## Ir2W(110) surface (Pbcm, #57)
ML-DFT-r2SCAN results
surface energy per unit area: 3.18 J/m²

## PdSe8V4(100) surface (F-43m, #216)
ML-DFT-r2SCAN results
surface energy per unit area: 0.27 J/m²

## CaAs3 (P63/mmc), (11-20) surface
ML-r²SCAN+rVV10 results
surface energy per unit area: 0.54 J/m²

## MoSr2(001) surface (I-42d, #122)
ML-r²SCAN+D4 results
surface energy per unit area: 0.39 J/m²

## AuHgS(110) surface (C2/m, #12)
ML-DFT-r2SCAN results
surface energy per unit area: 0.21 J/m²

## InNbO6Zr(110) surface (P4_2nm, #102)
ML-r²SCAN+U results
surface energy per unit area: 1.08 J/m²

## Al2FePd3(10-10) surface (P-3m1, #164)
ML-r²SCAN+rVV10 results
surface energy per unit area: 1.97 J/m²

## CdLi4O3(10-1) surface (Cc, #9)
ML-r²SCAN+rVV10 results
surface energy per unit area: 0.91 J/m²